Estimates, from a fitted model

For each compound: ML-estimated band gap energy [electronvolts]; ML-estimated static dielectric constant
SnSb2O3F2 = 3.2, 21.2
Rb2AgSbBr6 = 2.1, 13.3
RbP = 1.3, 10.2
Dy0.25Lu0.75VO4 = 3.6, 10.9
Co0.1In1.9O3 = 3.0, 12.8
Au2MoSe5O = 1.1, 14.2
Fe0.25Mn0.75S = 2.1, 12.6
KGaSiS4 = 3.9, 7.6
SmTlSe0.2S1.8 = 2.0, 26.0
BaSm0.95La0.05AuS3 = 2.3, 15.4
Ca2Hf3Br16 = 4.0, 7.5
In1.1Cu0.88Se2.12 = 1.0, 12.0
Ag2Ga2SeS3 = 2.4, 8.9
GeLiS5Ta = 1.7, 21.0
NaEu4C3I3O6 = 2.0, 8.7
Ag3SbSe4 = 0.71, 12.7